Nb$_{3}$Al$_{3}$Zn$_{5}$Rh$_{6}$ (space group Cmmm) | ML-r2SCAN meta-GGA | formation energy -0.6 eV/atom
CsW$_{2}$ReTe$_{3}$ (space group P2$_{1}$/m) | ML-vdW-DF-cx | formation energy -0.2 eV/atom